{"compound": "AlBaOxNy glass (Al:Ba = 89:11, O:N = 95:5)", "method": "ML-r²SCAN", "remark": "a learned potential made the glass", "static dielectric constant": 9}
{"compound": "BeO", "space_group": "P63mc, #186", "system": "Cu_i center, Δμ at the growth limit of lowest defect ΔH_f", "method": "ML-r2SCAN with HSE06 band edges", "remark": "further charges may be stable", "formation energy with Fermi level in mid gap [eV]": 7.7}
{"compound": "β-(Al0.625Ga0.375)2O3/β-Al1.5In0.25Ga0.25O3 heterojunction on a (001) β-AlGaO3 substrate", "method": "an ML model of a dielectric-dependent hybrid+SOC", "remark": "this method failed a lab check", "electron barrier from the first layer into the second [eV]": -0.3}
{"compound": "Li3Mn8Al5(100)", "space_group": "Pm-3m, #221", "method": "ML-r²SCAN", "work function [eV]": 3.6}